# Neural-network predictions for known or invented materials (not simulated directly)

[ML-DD-RSH-CAM] Ca3Zn3Te2O12 (Ia-3d), Li on Ca's site (remark: further charges may be stable): trap level E_t − E_v (0/1-) = 2.16 eV
[ML-r²SCAN+rVV10] monolayer MoS2 on VS2: energy per unit area to separate the interface into unrelaxed slabs = 0.33 J m⁻²
[ML-r²SCAN+rVV10] 1L HfSe2/Ni(111): energy per unit area to separate the interface into unrelaxed slabs = 1.13 J m⁻²
[ML-HSE06 with spin–orbit coupling] In0.75Al0.0625Ga0.1875As/AlSb0.75As0.25 heterojunction, pseudomorphic on AlSb(110) (remark: this method failed a lab check): conduction-band offset (AlAs0.25Sb0.75 minus In0.75Al0.0625Ga0.1875As) = 1.37 eV
[ML-HSE06 with spin–orbit coupling] Si/Si0.59375Ge0.40625 on InP(001) (remark: this method failed a lab check): conduction-band offset (Si0.59375Ge0.40625 minus Si) = 0.23 eV
[ML-HSE06 hybrid DFT] amorphous Al-doped Ga2O3 (14 cation % Al) (remark: a learned potential made the glass): estimated electronic band gap taking tail states into account = 4.19 eV
[ML-r²SCAN+rVV10] amorphous scandium hafnium yttrium oxide (Sc0.52Hf0.36Y0.12O1.68) (remark: a learned potential made the glass): mass density (ρ) = 6.28 g/cm³
[ML-r²SCAN+rVV10] tetragonal Si4Hg4C3N (#139): estimated band gap E_g = 0.00 eV
[ML-r2SCAN meta-GGA] tetragonal Nb3Ge(100) surface (#86): E_surf = 2.34 J m⁻²
[ML-r²SCAN and r²SCAN+rVV10] monoclinic Bi4Sb2Se6S5 (#14): static relative permittivity = 50.0
[ML-HSE06 hybrid DFT] LaInN2 (R-3m), (01-15) surface, from the bulk band edges: valence band maximum below the vacuum level = 3.73 eV
[ML-r²SCAN+rVV10] hexagonal KSc3Te4 (#194): bulk modulus B = 45.5 GPa
[ML-r²SCAN+rVV10] rhombohedral Sb (#166), dilute Sn impurity: heat of solution with respect to the pure elemental solute = 0.05 eV
[ML-HSE06 hybrid DFT] C6H18B3Cl6N3Ge3 (R3c): estimated band gap E_g = 5.36 eV
[ML-r²SCAN with HSE06's shift] amorphous HfLaON (29.8 at.% Hf, 7.9 at.% La, 44.3 at.% O and 18.1 at.% N) (remark: a learned potential made the glass; this method failed a lab check): estimated optical band gap E_g from the Tauc plot = 3.64 eV
[ML-G0W0 with spin-orbit coupling] Hg2Zn2TeS3 (C2): estimated band gap E_g = 1.29 eV
[ML-r²SCAN+rVV10] Fm-3m Co(100) on I41/a BaWO4(001) (remark: this method failed a lab check): work of separation = 0.87 J m⁻²
[ML-r2SCAN meta-GGA] amorphous Ti-N-Y-Zr (27 at.% N, 12 at.% Y and 10 at.% Zr, balance Ti) (remark: a learned potential made the glass): formation energy per atom = -0.86 eV per atom
[ML-r²SCAN+U] orthorhombic Cu3Co4HfO12 (#71): plasma frequency ω_p = 1.08 eV
[ML-HSE06 hybrid DFT] Tb3ONSe2 (C2/m), C on N's site (remark: further charges may be stable; 4f levels left out): trap level E_t − E_v (0/1-) = 1.56 eV
[ML-r2SCAN meta-GGA] PtAu gate electrode on amorphous ZrO2 (remark: a learned potential made the glass): work per unit area to separate the interface without relaxation = 0.95 J m⁻²
[ML-r²SCAN with HSE06 band edges] rhombohedral HoOF, point defect V_{F} (remark: further charges may be stable; 4f levels left out): trap level E_t − E_v (0/1-) = 5.78 eV
[ML-HSE06 with spin–orbit coupling] Al0.375In0.625P/InSb0.0625As0.9375 heterojunction, pseudomorphic on Al0.25Ga0.75Sb(110) (remark: this method failed a lab check): valence-band offset (In0.625Al0.375P minus InAs0.9375Sb0.0625) = -0.36 eV
[ML-HSE06 hybrid DFT] orthorhombic RuB31N32 (#44): estimated band gap E_g = 2.26 eV